Estimated by a model fitted to DFT

| crystal | system | theory | remark | result |
|---|---|---|---|---|
| 4H-carborundum | substitutional In on the Si site neighboring F at an interstitial site (In_Si–F_i) | surrogate HSE06 hybrid DFT | - | binding energy (positive if they attract) (Fermi level at the valence band's top) 0.44 eV |
| elemental silicon-I | Ag at a substitutional site neighboring Ga at a substitutional site (AgSi–GaSi) | ML-HSE06 hybrid DFT | shallow levels aren't counted | transition level above valence band (0/-1) 0.66 eV |
| rock-salt magnesia | substitutional Fe on the Mg site neighboring a Mg vacancy (FeMg–VMg) | surrogate HSE06 hybrid DFT | - | binding energy (positive if they attract) (Fe_Mg(+1) + v_Mg(0) → Fe_Mg–v_Mg(+1)) 1.05 eV |
| monoclinic hafnium dioxide | substitutional Y on the Hf site neighboring N at an interstitial site (Y_Hf–N_i) | surrogate HSE06 hybrid DFT | - | binding energy (positive if they attract) (Y_Hf(-1) + N_i(-1) → Y_Hf–N_i(-2)) -0.04 eV |